Estimated by a model fitted to DFT

estimated r2SCAN+rVV10 run on orthorhombic GeF2(011) on a cubic CdTe(110) substrate finished: work of separation = 0.22 J/m^2
estimated r2SCAN+rVV10 run on P4/mmm FePt(101) on P21/c Ba2Bi2O5(100) (remark: this method failed a lab check: work of separation) finished: work of separation = 1.43 J/m^2